# Values estimated by a neural network for materials that may not exist

[ML-r²SCAN+U] Ba2YCoO5 [#4]: heat of formation = -2.77 eV/atom